Se37Ta36As27 glass was studied in ML-r²SCAN with HSE06's shift (remark: a learned potential made the glass; this method failed a lab check), where its estimated Tauc gap equals 2.0 eV.
Within ML-r²SCAN+rVV10 with HSE06 band edges, P63/mmc Ti2AlN(0001) on Imma GaB3(100) (remark: this method failed a lab check) is found to have an electron barrier of 0.8 eV.
MnCuCdC in Pmmm was studied in ML-r²SCAN, where its plasma frequency equals 3.8 eV.
Within ML-r²SCAN, averaged at 300 K, over all directions, monoclinic AgCrHfS4 in P2, #3 is found to have a mean hole mass of 0.9 mₑ.
Within ML-r²SCAN, amorphous SiO2/HfO2 with a mixed-oxide dipole layer (75% Gd, 25% Pm) (remark: a learned potential made the glass; this method failed a lab check; the HfO2 is largely crystalline) is found to have a threshold shift of -0.48 V.
Migration of the Ag vacancy in monoclinic Ag5OF5 in C2/m, #12 (path: the easiest) was studied in ML-r²SCAN on a learned potential's paths, where its migration barrier equals 0.3 eV.
Within ML-r²SCAN+rVV10, orthorhombic CuHfTiS4 in Imma, #74 is found to have a mean linear thermal expansion at 300 K of 9 ppm/K.
Within ML-r²SCAN+U, LaV3CoP7O26 in P63mc is found to have a shear modulus of 50 GPa.
cubic Th4SiAs3 in Pm-3m, #221 was studied in ML-r²SCAN, where its phonon-limited resistivity at 300 K equals 18 μΩ cm.
F-43m ZnTe(110) on a Pn-3m SiC2N4(110) substrate was studied in ML-r²SCAN+rVV10 with HSE06 band edges, where its valence offset (film less substrate) equals 1.9 eV.
Within ML-r²SCAN, Ca9La2Sb4O8 in P-3m1 is found to have a mean linear thermal expansion at 300 K of 13 ppm/K.
Within ML-r²SCAN with HSE06 band edges, Mg5Ga2 on AlGaSb2(001) (remark: this method failed a lab check) is found to have an electron barrier of 0.4 eV.
amorphous Al59Hf22Si19 oxynitride with 50% N was studied in ML-r²SCAN with HSE06's shift (remark: a learned potential made the glass; this method failed a lab check), where its estimated Tauc gap equals 4.1 eV.
a BiAlO3/YSc0.25Al0.75O3 heterostructure on Ba0.5Pb0.5TiO3(001) was studied in an ML model of a dielectric-dependent hybrid + spin-orbit coupling (remark: this method failed a lab check), where its electron barrier from the first layer into the second equals 3.2 eV.
Within ML-r²SCAN+rVV10 with HSE06 band edges, the interface between Al3Sc(111) and ZrO2(110) (polar orthorhombic hafnia structure) is found to have an electron barrier of 1.4 eV.
tetragonal Na4RuH6 in P4/mnc, #128 (T = 300 K) was studied in ML-r²SCAN, where its isotopically pure lattice thermal conductivity equals 2.9 W/(m K).
a film of ScRh on c-BN(001) was studied in ML-r²SCAN with HSE06 band edges (remark: this method failed a lab check), where its electron barrier equals 3.3 eV.
a Ga0.875In0.125As/GaP heterostructure on GaAs(001) was studied in ML-HSE06 + spin-orbit coupling (remark: this method failed a lab check), where its hole barrier from the first layer into the second equals 0.3 eV.
Within ML-r²SCAN, Te2IrCe in I4/mmm is found to have a formation energy of -0.9 eV per atom.
Ti44Ir40Zr16 glass was studied in ML-r²SCAN (remark: a learned potential made the glass; the modulus is about 15% above a fully relaxed glass's), where its Young's modulus equals 119 GPa.
Within ML-r²SCAN, the (210) surface of LaPd4P2 in P42/mnm is found to have a surface energy of 1.2 J/m².
orthorhombic Eu(TeO3)Br in Pnma, #62 was studied in ML-r²SCAN, where its static dielectric constant equals 12.
orthorhombic Bi2F13 in Pbca, #61 was studied in ML-r²SCAN+rVV10, where its bulk modulus equals 17 GPa.
triclinic C10H18N2O2 in P-1, #2 was studied in ML-r²SCAN+rVV10, where its hole mass equals 8 m_e.
Within ML-r²SCAN+U, triclinic NiW4Pt12 in P1, #1 is found to have a shear modulus of 107 GPa.
Within ML-r²SCAN, Zn3P2 in Ia-3 (at 300 K) is found to have an isotopically pure lattice thermal conductivity of 1.9 W/(m K).
Within ML-HSE, monoclinic Ga4TeS8 in C2, #5 is found to have an estimated band gap of 2.5 eV.
A N dopant on an O site in tetragonal Al2GeO5 in I-4m2, #119 was studied in ML-HSE (remark: further charges may be stable), where its transition level above valence band (0/-1) equals 2.6 eV.
Within ML-r²SCAN, the (121) face of tetragonal MnAl2Te4 in I-4, #82 is found to have a surface energy of 0.5 J/m².
YCu3O3 in Pccn was studied in ML-HSE, where its estimated band gap equals 2.5 eV.
Within ML-DD-RSH-CAM, a W dopant on a Ta site in orthorhombic LaTa3O9 in Pnma, #62 (remark: further charges may be stable) is found to have a transition level above valence band (+1/0) of 3.4 eV.
Within ML-r²SCAN, rhombohedral Sr7V9Zn3Cu in R-3m, #166 is found to have a phonon-limited resistivity at 300 K of 114 μΩ cm.